Estimated by a model fitted to DFT

β-Ga₂O₃ (C2/m), vacancy–W complex (Vac_Ga–W_Ga); surrogate HSE06; binding energy (positive if they attract) (Fermi level at the conduction band's bottom): 0.92 eV
wurtzite ZnO (P6₃mc), H–Si complex (Hᵢ–Si_O); ML-predicted HSE06; binding energy (positive if they attract) (Si_O(+2) + H_i(+1) → Si_O–H_i(+3)): -0.43 eV
antiferrodistortive SrTiO₃, P–Cl complex (P_O–Cl_O); estimated HSE06; binding energy (positive if they attract) (Cl_O(+1) + P_O(+7) → Cl_O–P_O(+8)): -0.15 eV
monoclinic HfO2 (P21/c), Zr on Hf's site next to interstitial H; ML-estimated HSE06; binding energy (positive if they attract) (Zr_Hf(0) + H_i(-1) → Zr_Hf–H_i(-1)): 0.11 eV
zinc-blende GaAs, Li–Hf complex (Liᵢ–Hf_Ga); ML-predicted HSE06; binding energy (positive if they attract) (Hf_Ga(+1) + Li_i(+1) → Hf_Ga–Li_i(+2)): -0.26 eV
ceria (CeO2) (Fm-3m), Re on Ce's site next to a vacancy of O; ML-predicted HSE06; binding energy (positive if they attract) (Re_Ce(-1) + v_O(0) → Re_Ce–v_O(-1)): 0.82 eV
sinoite (Si₂N₂O), K–Cu complex (Kᵢ–Cu_Si); estimated HSE06; binding energy (positive if they attract) (Fermi level at the valence band's top): 0.68 eV
alpha-quartz SiO₂, K–H complex (Kᵢ–Hᵢ); ML-predicted HSE06; binding energy (positive if they attract) (H_i(+1) + K_i(+1) → H_i–K_i(+2)): -0.99 eV